Machine-learning estimates for real and hypothetical materials (not calculations)

With an ML model of a learned potential, we obtain for melt-quenched amorphous Al$_2$O$_3$-SiO$_2$-TiO$_2$-SrO (molar ratio 30.7:53.6:10.5:5.2) a density of 2.63 g/cm³.
Calculations on melt-quenched amorphous Ga$_{0.53}$Al$_{0.47}$O$_{1.23}$N$_{0.18}$ with an ML model of a learned potential yield a density of 3.73 g/cm³.
Calculations on melt-quenched amorphous Se$_{71}$Ge$_{25}$Si$_4$ with an ML model of a learned potential yield a density of 3.76 g/cm³.
Calculations on melt-quenched amorphous Al$_2$O$_3$-Ta$_2$O$_5$-SiO$_2$-TiO$_2$ (molar ratio 30.7:26.8:34.6:7.9) with an ML model of a learned potential yield a density of 4.36 g/cm³.
With an ML model of a learned potential, we obtain for melt-quenched amorphous S$_{55}$Ge$_{19}$Ga$_{13}$Se$_{13}$ a density of 3.02 g/cm³.
Calculations on amorphous Al34Sb31Y25Nb10 oxide with an ML model of a learned potential yield a density of 4.44 g/cm³.
Calculations on melt-quenched amorphous Ta$_2$O$_5$-TiO$_2$-La$_2$O$_3$ (molar ratio 28.8:48.5:22.7) with an ML model of a learned potential yield a density of 6.09 g/cm³.
With an ML model of a learned potential, we obtain for melt-quenched amorphous SiO$_2$-Ta$_2$O$_5$ (molar ratio 83.7:16.3) a density of 3.54 g/cm³.
With an ML model of a learned potential, we obtain for amorphous As11Si9S80 a density of 2.11 g/cm³.
With an ML model of a learned potential, we obtain for melt-quenched amorphous Se$_{74}$Ge$_{26}$ a density of 3.88 g/cm³.
With an ML model of a learned potential, we obtain for melt-quenched amorphous Ge$_{33}$Te$_{25}$S$_{21}$Sb$_{14}$Ga$_7$ a density of 4.88 g/cm³.
With an ML model of a learned potential, we obtain for melt-quenched amorphous Y$_{0.67}$Si$_{0.33}$O$_{0.96}$N$_{0.47}$ a density of 4.55 g/cm³.
With an ML model of a learned potential, we obtain for amorphous Si49Al25Sc18Ti8 oxide a density of 2.63 g/cm³.
Calculations on amorphous Ge32Ta13As15S36Se4 with an ML model of a learned potential yield a density of 4.36 g/cm³.
Calculations on amorphous Si61Ta26Y13 oxide with an ML model of a learned potential yield a density of 3.91 g/cm³.
Calculations on amorphous Si67Al23Ti10 oxynitride with 20% N with an ML model of a learned potential yield a density of 2.60 g/cm³.
Calculations on melt-quenched amorphous Ga$_{60}$Si$_{40}$ with an ML model of a learned potential yield a density of 4.26 g/cm³.
With an ML model of a learned potential, we obtain for melt-quenched amorphous S$_{52}$Si$_{36}$Sb$_{12}$ a density of 2.24 g/cm³.
With an ML model of a learned potential, we obtain for melt-quenched amorphous SiO$_2$-Y$_2$O$_3$-Sc$_2$O$_3$ (molar ratio 82.4:11.8:5.9) a density of 2.92 g/cm³.
Calculations on melt-quenched amorphous Si$_{0.46}$Y$_{0.41}$Al$_{0.13}$O$_{1.51}$N$_{0.15}$ with an ML model of a learned potential yield a density of 3.73 g/cm³.
Calculations on melt-quenched amorphous Sr$_{0.49}$Si$_{0.38}$Y$_{0.13}$O$_{0.83}$N$_{0.41}$ with an ML model of a learned potential yield a density of 4.02 g/cm³.
Calculations on amorphous As53Al36Y11 oxynitride with 40% N with an ML model of a learned potential yield a density of 4.08 g/cm³.
With an ML model of a learned potential, we obtain for melt-quenched amorphous Se$_{55}$As$_{17}$Ge$_{16}$Sb$_{12}$ a density of 4.50 g/cm³.
Calculations on melt-quenched amorphous SiO$_2$-SrO-Sc$_2$O$_3$ (molar ratio 51.9:42.3:5.8) with an ML model of a learned potential yield a density of 3.46 g/cm³.